Estimated by a model fitted to DFT

| Crystal | Functional | Remark | Result |
|---|---|---|---|
| Ti₃AlC₂(0001) (P6₃/mmc) deposited on GaGeTe(0001) (R-3m) | estimated r²SCAN+rVV10 | this method failed a lab check: work of separation | separation work 1.62 J/m^2 |
| ZnGa₂O₄(100) (Fd-3m) deposited on KDyS₂(10-14) (R-3m) | estimated r²SCAN+rVV10 | - | separation work 1.23 J/m^2 |
| I4/mcm Cr5B3(101) on Fm-3m RbF(100) | estimated r²SCAN+rVV10 | this method failed a lab check: work of separation | separation work 0.64 J/m^2 |
| CaH₂(001) (Pnma) deposited on La₂O₃(0001) (P-3m1) | estimated r²SCAN+rVV10 | - | separation work 0.99 J/m^2 |
| Yb(111) (Fm-3m) deposited on Au(100) (Fm-3m) | estimated r²SCAN+rVV10 | - | separation work 3.01 J/m^2 |
| V(110)/VN(001) interface | estimated r²SCAN+rVV10 | this method has passed no lab check, and failed one on pairs that react | ideal work of separation (W_sep) 3.96 J/m^2 |
| Ca₂Ga₂O₅(010) (Ima2) deposited on TlF(100) (Pbcm) | estimated r²SCAN+rVV10 | - | separation work 0.55 J/m^2 |
| Cu₃Al(001) (Pmmn) deposited on RbAlF₄(100) (P4/mbm) | estimated r²SCAN+rVV10 | this method failed a lab check: work of separation | separation work 0.45 J/m^2 |
| BaNb₄O₆(001) (P4/mmm) deposited on AgGaS₂(101) (I-42d) | estimated r²SCAN+rVV10 | this method failed a lab check: work of separation | separation work 0.87 J/m^2 |
| Fm-3m ZrC(100) on Pm-3m LiTl(100) | estimated r²SCAN+rVV10 | - | separation work 1.94 J/m^2 |
| Nb₅Ge₃(101) (I4/mcm) deposited on BaAg₂(011) (Imma) | estimated r²SCAN+rVV10 | - | separation work 1.74 J/m^2 |
| LiZn(111) (Fd-3m) deposited on NdZn(100) (Pm-3m) | estimated r²SCAN+rVV10 | - | separation work 1.75 J/m^2 |
| Im-3m V(100) on Fm-3m CoSi2(110) | estimated r²SCAN+rVV10 | - | separation work 4 J/m^2 |
| Fm-3m HfN(100) on P63/mmc VP(10-10) | estimated r²SCAN+rVV10 | - | separation work 2.33 J/m^2 |
| Pm-3m NbRh3(110) on I41/a AgTcO4(001) | estimated r²SCAN+rVV10 | this method failed a lab check: work of separation | separation work 2.56 J/m^2 |
| AlTi₄N₃(0001) (P6₃/mmc) deposited on YGa₂(10-11) (P6/mmm) | estimated r²SCAN+rVV10 | - | separation work 3.34 J/m^2 |
| LaRu₂(100) (Fd-3m) deposited on Tb(10-10) (P6₃/mmc) | estimated r²SCAN+rVV10 | - | separation work 3.62 J/m^2 |
| I41md TaAs(101) on P63/mmc Ru(0001) | estimated r²SCAN+rVV10 | - | separation work 3.99 J/m^2 |
| Na(110)/Ta-terminated TaB₂(0001) interface | estimated r²SCAN+rVV10 | this method has passed no lab check, and failed one on pairs that react | ideal work of separation (W_sep) 1.39 J/m^2 |
| Lu(0001) (P6₃/mmc) deposited on Ni₃Sn₄(20-1) (C2/m) | estimated r²SCAN+rVV10 | - | separation work 3.11 J/m^2 |
| Co₂FeAl(110) (Fm-3m) deposited on NbN(10-12) (P-6m2) | estimated r²SCAN+rVV10 | - | separation work 3.9 J/m^2 |
| MnSb(10-10) (P6₃/mmc) deposited on TaAs(101) (I4₁md) | estimated r²SCAN+rVV10 | - | separation work 2.02 J/m^2 |
| I4/mmm NbPd3(112) on Fm-3m Ag(111) | estimated r²SCAN+rVV10 | - | separation work 3.07 J/m^2 |
| PbI₂(0001) (P6₃mc) [4H polytype] deposited on NaCl(100) (Fm-3m) | estimated r²SCAN+rVV10 | - | separation work 0.17 J/m^2 |